A fitted model's guesses for possibly hypothetical materials (not first-principles results):

When orthorhombic NiTa₂F₁₂ (Pna2₁) is calculated with ML-r2SCAN+rVV10 and HSE06, the electronic polarisability is 14.2 Å³ per formula unit.
When monoclinic Ta₇Tl₈BBr₁₄O₉F₁₄ (P2₁/m) is calculated with ML-r2SCAN+rVV10, the density is 6.45 g/cm³.